Predictions of a model fitted to DFT for known or invented materials (not first-principles results)

ML-r2SCAN run on Cs2RuO3 in Cmm2, no. 35 finished: average linear thermal expansivity at T = 300 K = 20.5 10⁻⁶/K
ML-HSE06 run on Ga2Si2O7 in P2_1/c, no. 14, Mo replacing Si (remark: further charges may be stable) finished: acceptor level (1-/0) above E_v = 5.13 eV
ML-r2SCAN run on Y10In2SnPd3Au10 in Cmmm, no. 65 finished: bulk elastic modulus = 96 GPa
ML-RPBE run on W2PdB2 in Immm, no. 71, (0 0 1) facet finished: E_ad of O using RPBE = -0.34 eV
ML-PBEsol run on HoInHg in Pnma, no. 62, (1 0 0) facet finished: workfunction = 3.15 eV
ML-r2SCAN run on Na2LiSi3B3 in P6_3/mcm, no. 193 finished: heat of formation = -0.02 eV per atom
ML-r2SCAN+rVV10 run on TiCu4Ag in F-43m, no. 216, (3 1 1) facet finished: surface energy = 2.10 J/m2
ML-r2SCAN run on KSb3O5 in P2_1/c, no. 14 finished: average electron effective mass = 1.54 m_e